ML-DFT (r2SCAN) predicts that lithium dihydrogen phosphite (LiH₂PO₃) (space group P2/m) has a m_e* of 3.4 m0.
ML-hybrid DFT (HSE06) predicts that Ni on Ti's site in Hf3TiO8 (space group P-1) (remark: further charges may be stable) has a charge-state transition level (1+/0) referenced to the VBM of 0.32 eV.
ML-DFT (r2SCAN) predicts that an amorphous SiO₂/HfO₂ stack with an oxide layer whose cations are 75% vanadium and 25% lithium (remark: a learned potential made the glass; this method failed a lab check; the HfO2 is largely crystalline) has a ΔV_T of -0.522 V.
ML-DFT (r2SCAN) predicts that Fe/Sn site exchange in Nb₂Fe₂Sn (space group P4/mbm) (charge: 0) has an energy cost of swapping two nearby atoms of 1.54 eV.
ML-r2SCAN+rVV10 on a learned potential's paths predicts that Te vacancy (v_Te) diffusion in strontium telluride (SrTe) (space group Fm3̄m) (ion charge: -2, path: the easiest) has an activation energy for migration of 1.90 eV.
ML-r2SCAN+rVV10 gives amorphous Si32Hf31Ta20Zr17 oxide (remark: a learned potential made the glass) a gravimetric density of 5.99 g cm⁻³.
ML-hybrid DFT (HSE06) gives silicon yttrium oxynitride glass (Y/(Si+Y) = 0.12, N/(N+O) = 0.09) (remark: a learned potential made the glass) a predicted E_gap (incl. tail states) of 5.12 eV.
ML-r2SCAN+rVV10 predicts that BaSrAuZn (space group R3m) has a modulus of rigidity of 6.3 GPa.
ML-r2SCAN+rVV10 predicts that the TiS₂/monolayer WSe₂ junction has a work of separation without relaxation of 0.31 J/m^2.
an ML model of a dielectric-dependent hybrid+SOC predicts that β-Ga₂O₃/β-Ga₁.₇₅Al₀.₂₅O₃ (substrate: β-Al₀.₇₅In₀.₂₅GaO₃(001)) (remark: this method failed a lab check) has a CBO (β-Al₀.₂₅Ga₁.₇₅O₃ − β-Ga₂O₃) of 0.19 eV.
ML-r2SCAN+rVV10 gives the MgCO₃(101̄4)–Ti(0001) interface (remark: this method failed a lab check) an interfacial work of separation of 1.51 J/m^2.
ML-r2SCAN+rVV10 predicts that ordered Mg₀.₁₂₅Cd₀.₈₇₅Te (space group F4̄3m) has an average linear thermal expansion coefficient at 300 K of 4.8 10⁻⁶/K.
ML-DFT (PBEsol) gives Be₉Nb₆Al₂Si (space group Pmmm) a ρ(300 K) of 24.1 μΩ cm.
ML-PBEsol+SOC predicts that Sr₇La₃O₂ (space group I4/mmm) has a ρ(300 K) of 89 μΩ cm.
ML-DFT (r2SCAN) predicts that a (041)-oriented surface of Ca₆ZrGaSN₇ (space group C2/c) (from the bulk band edges) has a VBM depth below vacuum of 3.21 eV.
ML-DFT (r2SCAN) gives Mg and Tl on each other's sites in Mg5Tl2 (space group R-3m) (charge: 0) an energy cost of swapping two nearby atoms of 0.86 eV.
ML-DFT (r2SCAN) predicts that non-crystalline Ta₀.₆₇Nb₀.₂₁Pd₀.₀₇B₀.₀₅ (remark: a learned potential made the glass) has a gravimetric density of 14.04 g cm⁻³.
an ML model of a learned potential predicts that Al₀.₄₇Si₀.₃₄Mg₀.₁₁Sr₀.₀₈O₁.₅₇ glass has a specific mass of 2.79 g cm⁻³.
ML-DFT (r2SCAN) gives a (112̄3)-oriented surface of Li₂Ti₃NbN₆ (space group R3m) a work function φ of 3.44 eV.
an ML model of the study of adsorption in HSE06+D4 (starting from r2SCAN+rVV10's structures) gives a (101̄1)-oriented surface of Gd₂Co₁₇ (space group R3̄m) a HSE06+D4 adsorption energy of sulfur of -2.66 eV.
ML-DFT (r2SCAN) gives HfScCu (space group P4/nmm) a bulk modulus B of 98 GPa.
ML-DFT (r2SCAN) predicts that a (100)-oriented surface of scandium orthophosphate (ScPO₄) (space group I4₁/amd) (from the bulk band edges) has a VBM depth below vacuum of 8.28 eV.
ML-DFT (r2SCAN) gives Cr3Si-type Ta₃Pt a modulus of rigidity of 109 GPa.
ML-DFT (r2SCAN) gives LaFe4Si2 (space group I4/mcm) a ΔE_f of -0.27 eV atom⁻¹.